Estimated by a model fitted to DFT

Compound; Functional; Remark; Work of separation [J/m2]
Zn(0001) (P6_3/mmc) deposited on Al5C3N(0001) (P6_3/mmc); ML-r2SCAN+rVV10; this method failed a lab check: work of separation; 0.95
PdSb2(111) (Pa-3) deposited on RuTe2(111) (Pa-3); ML-r2SCAN+rVV10; this method failed a lab check: work of separation; 1.88
P-6m2 WC(10-11) on Pm-3m AuZn(100); ML-r2SCAN+rVV10; -; 3.16
AlInN2(110) (Pmc2_1) [wurtzite (10-10)] deposited on KCuO2(010) (Cmcm); ML-r2SCAN+rVV10; -; 0.52